Neural-network predictions:

## tetragonal ZrNbTc in P4/nmm, tetragonal
ML-r2SCAN results
bare plasma frequency ω_pl: 5.1 eV

## monoclinic SrSO4·H2O in C2/c, monoclinic, gold on the strontium site (AuSr)
ML-HSE06 results
remark: further charges may be stable
acceptor ionization energy (0/-1): 2.9 eV

## orthorhombic BaLa2MgO5 in Immm, orthorhombic, (130) facet
ML-r2SCAN+rVV10 results
E_surf: 1.1 J m-2

## monoclinic Tb5PbS9 in C2/c, monoclinic
ML-r2SCAN results
elastic shear modulus: 29 GPa